# A fitted model's guesses (not first-principles results)

Ag2MgCO4 (space group I-4); an ML model of an optimally tuned hybrid with spin-orbit coupling; predicted band gap: 3.4 eV
GdGa₁₈In₅N₂₄ (space group P2₁/m, #11); ML-HSEsol; predicted band gap: 2.2 eV
BaCaCuH₅ (space group Ama2, #40); ML-hybrid DFT (HSE06); predicted band gap: 2.6 eV
La₆Sc₄YAl₄BO₂₄ (space group I4̄c2, #120); ML-hybrid DFT (HSE06); predicted band gap: 5.1 eV
Cs₄SrHg₃F₁₂ (space group Im3̄m, #229); ML-hybrid DFT (HSE06); predicted band gap: 3.5 eV
IrPSe (space group P213); ML-QSGW; predicted band gap: 2.5 eV
CdGa₂S₄ (cadmium gallium sulfide) (space group I4̄, #82); ML-DD-RSH-CAM with spin-orbit coupling; predicted band gap: 4.0 eV
ZnGaPO (space group P6₃mc, #186); ML-hybrid DFT (HSE06); predicted band gap: 1.6 eV
Mg₄Sc₃AlIn₄S₁₆ (space group Pccm, #49); ML-G0W0 with spin-orbit coupling; predicted band gap: 3.3 eV
Zn2HfCl8 (space group C2/m); ML-hybrid DFT (HSE06); predicted band gap: 4.8 eV
Pb2RuF8 (space group C2/m); ML-hybrid DFT (HSE06); predicted band gap: 2.6 eV
Mg3Sc4Cr3O18 (space group I-4); ML-hybrid DFT (HSE06); predicted band gap: 2.9 eV
Ca₂W₃O₈ (space group P6₃mc, #186); ML-hybrid DFT (HSE06); predicted band gap: 2.7 eV
CsNaAg₂PoO (space group P1̄, #2); ML-hybrid DFT (HSE06); predicted band gap: 1.1 eV
Zr₃Cu₅Se₅S₆ (space group I4̄m2, #119); ML-G0W0 with spin-orbit coupling; predicted band gap: 0.5 eV
KLuPt₂PbO₇ (space group I4/mmm, #139); ML-hybrid DFT (HSE06); predicted band gap: 1.7 eV